Learned estimates of DFT results for real and hypothetical materials

Calculations on Ba4MgPt4Rh2 (P-421m) with ML-r²SCAN yield an electron-phonon resistivity at 300 K of 55 μΩ·cm.

Calculations on CaPtIn (P-62m) with ML-r²SCAN yield an electron-phonon resistivity at 300 K of 25.4 μΩ·cm.

With ML-r²SCAN, we obtain for ScFeGe5 (P4/mmm) an electron-phonon resistivity at 300 K of 50 μΩ·cm.

With ML-r²SCAN, we obtain for UZrC2 (I41/amd) an electron-phonon resistivity at 300 K of 38.7 μΩ·cm.

Calculations on TiHf4N5 (I4/m) with ML-GGA-PBEsol yield an electron-phonon resistivity at 300 K of 15.8 μΩ·cm.

Calculations on ScZr2TlB5 (P-3m1) with ML-GGA-PBEsol yield an electron-phonon resistivity at 300 K of 13.1 μΩ·cm.

Calculations on YZr12Sc2P12 (P-6c2) with ML-GGA-PBEsol yield an electron-phonon resistivity at 300 K of 45.4 μΩ·cm.

Calculations on VPd11 (Cmmm) with ML-r²SCAN yield an electron-phonon resistivity at 300 K of 19.2 μΩ·cm.

With ML-r²SCAN, we obtain for Nb2WO (R-3c) an electron-phonon resistivity at 300 K of 26.0 μΩ·cm.

With ML-r²SCAN, we obtain for W3Al (P63/mmc) an electron-phonon resistivity at 300 K of 22.7 μΩ·cm.

With ML-r²SCAN, we obtain for Y12Hf6Ti7RhN5 (R-3m) an electron-phonon resistivity at 300 K of 159 μΩ·cm.

Calculations on Zr2V3Si4 (Pnma) with ML-GGA-PBEsol yield an electron-phonon resistivity at 300 K of 75 μΩ·cm.

Calculations on LiZrPd6 (Fm-3m) with ML-GGA-PBEsol yield an electron-phonon resistivity at 300 K of 15.2 μΩ·cm.

With ML-r²SCAN, we obtain for Mg2AlRh2 (I41md) an electron-phonon resistivity at 300 K of 6.8 μΩ·cm.

With ML-r²SCAN, we obtain for AuCu4Al5 (C2/m) an electron-phonon resistivity at 300 K of 6.5 μΩ·cm.

Calculations on Zr6PtIn2 (P-62m) with ML-r²SCAN yield an electron-phonon resistivity at 300 K of 63 μΩ·cm.

Calculations on PuHgBi2 (P4/nmm) with ML-r²SCAN yield an electron-phonon resistivity at 300 K of 83 μΩ·cm.

With ML-PBEsol + SOC, we obtain for MgIr (Pmma) an electron-phonon resistivity at 300 K of 9.4 μΩ·cm.

Calculations on CaHf4N5 (I4/m) with ML-r²SCAN yield an electron-phonon resistivity at 300 K of 17.7 μΩ·cm.

Calculations on Sc6GeTe5 (P-62m) with ML-r²SCAN yield an electron-phonon resistivity at 300 K of 42.7 μΩ·cm.

Calculations on Zr4CO (Pnc2) with ML-r²SCAN yield an electron-phonon resistivity at 300 K of 152 μΩ·cm.

Calculations on ZrRhAg (F-43m) with ML-r²SCAN yield an electron-phonon resistivity at 300 K of 30.6 μΩ·cm.

Calculations on Nd3InO (Pm-3m) with ML-GGA-PBEsol yield an electron-phonon resistivity at 300 K of 24.5 μΩ·cm.

With ML-r²SCAN, we obtain for BiIn2Te3 (Immm) an electron-phonon resistivity at 300 K of 57 μΩ·cm.